Estimates from a network trained on simulations (not calculations)

MgNiV2O7 (C2) / ML-PBEsol+U / elastic constant (C66): 40.8 GPa
In₄P₄SeZn (R3m) / ML-r2SCAN+rVV10 and r2SCAN / largest clamped film e31f: 0.054 C/m²